HgN4NiO4Se4 (C2/c) / ML-r2SCAN / volume: 19 Å³/atom
MnO3Si2Zn3 (P-62m) / ML-r2SCAN / elastic constant (C33): 147 GPa